At the ML-r2SCAN+rVV10 level, the (001) surface of InSbSe3 (space group Pnma) shows a tensile surface stress τ averaged over in-plane directions of 0.20 N/m.
At the ML-r2SCAN level, the (001) facet of ScPtAl (space group Pm) shows a tensile surface stress τ averaged over in-plane directions of 1.57 N/m.